ML estimates for real and hypothetical materials (not calculations):

Compound, Space group, System, Method, Surface energy [J/m2]
Na2BAlSe4, P21/m, (011) surface, ML-r2SCAN, 0.22